Estimated by a model fitted to DFT

Compound, Symmetry, Case, Functional, Result
HfO2, Pca21, Na_Hf-Hf_i complex, surrogate HSE06, stabilization energy of the pair in Na_Hf(-3) + Hf_i(0) → Na_Hf–Hf_i(-3) 0.83 eV
4H-SiC, -, nearest-neighbour pair of As on the Si sublattice and one Cr atom in place of a host C atom, estimated HSE06, energy released by the reaction As_Si(+1) + Cr_C(+2) → As_Si–Cr_C(+3) -0.68 eV